Calculated results with some random noise added

Q: What does approximate HSE06 give for substitutional N on the O site directly beside Ti occupying one In site in cubic In2O3?
A: The pair binding energy for a Fermi level at mid-gap is 0.52 eV.